Rough figures, taken from calculations and perturbed at random

We ran approximate HSE06 on the oxygen vacancy beside substitutional nitrogen on the oxygen sublattice in zircon-type HfSiO4 (remark: the host may rearrange around N_O–v_O(+7); N_O–v_O(+7) may not be converged; N_O(+5) may not be converged; the host may rearrange around N_O(+5)) and found that its binding energy of the complex formed via N_O(+5) + v_O(+2) → N_O–v_O(+7) is -1.69 eV. We ran approximate HSE06 on the Al vacancy in α-Al2O3 (remark: v_Al can rearrange into a lower defect) and found that its ε(-1/-2) referenced to the valence band edge is 0.66 eV. We ran approximate HSE06 on the nearest-neighbour configuration of P substituting for Si and a single Ti atom replacing Si in beta-Si3N4 [P63/m] and found that its transition level above valence band (+1/0) is 2.37 eV. When a complex of one Y atom in place of a host Al atom and the N_i defect at nearest-neighbour separation in wurtzite AlN [P63mc] is calculated with approximate HSE06, the energy gain upon Y_Al(0) + N_i(0) → Y_Al–N_i(0) is 0.33 eV. We ran approximate HSE06 on one Au atom in place of a host Si atom paired with the V_Si defect at nearest-neighbour distance in silicon and found that its pair binding energy for a Fermi level at mid-gap is 4.09 eV. When Ga on Si's site next to interstitial C in 4H-SiC is calculated with approximate HSE06, the binding energy (positive if they attract) (Ga_Si(-1) + C_i(+1) → Ga_Si–C_i(0)) is 0.82 eV. When the F-on-O substitution adjacent to C on the O sublattice in β-Ga2O3 is calculated with approximate HSE06 (remark: the host may rearrange around C_O–F_O(+3)), the thermodynamic +3/+1 level above the valence band is 2.14 eV. When a complex of substitutional Al on the Hf sublattice and substitutional N on the O sublattice in HfO2 [Pca21] is calculated with approximate HSE06 (remark: Al_Hf–N_O(+4) has rearranged away from the named sites; the host may rearrange around N_O(+5); N_O(+5) may not be converged), the pair binding energy at total charge +4 is 3.01 eV. When the Sn_Ga-V_Ga complex in crystalline InGaZnO4, with Ga and Zn ordered in rows is calculated with approximate HSE06 (remark: v_Ga can rearrange into a lower defect), the binding energy (positive if they attract) (Sn_Ga(+1) + v_Ga(-3) → Sn_Ga–v_Ga(-2)) is 1.87 eV. We ran approximate HSE06 on the C_Si substitutional defect and C substituting for Si on neighbouring sites in α-quartz SiO2 and found that its pair binding energy for a Fermi level at the valence band's top is 0.1 eV. When the Sr_Zr substitutional defect paired with the O monovacancy at nearest-neighbour distance in monoclinic ZrO2 [P21/c] is calculated with approximate HSE06 (remark: the host may rearrange around Sr_Zr–v_O(+2); the host may rearrange around Sr_Zr(0)), the binding energy (positive if they attract) (Sr_Zr(0) + v_O(+2) → Sr_Zr–v_O(+2)) is 0.37 eV. We ran approximate HSE06 on a complex of C on the O sublattice and a single F atom replacing O at nearest-neighbour separation in bixbyite In2O3 (remark: C_O–F_O(+7) may not be converged; the host may rearrange around C_O–F_O(+5); C_O–F_O(+5) may not be converged) and found that its +7/+5 charge-state transition energy above the VBM is 0.92 eV.